Calculated results with some random noise added

Task: estimate the approximate HSE06 result for the (N$_{\mathrm{O}}$ + Sc$_{\mathrm{Hf}}$) complex in o-hafnia (#29).
Answer: binding energy of the complex ((N$_{\mathrm{O}}$-Sc$_{\mathrm{Hf}}$) (q = 0) from N$_{\mathrm{O}}$ (q = +1) + Sc$_{\mathrm{Hf}}$ (q = -1), energy cost of separating the pair) 0.42 eV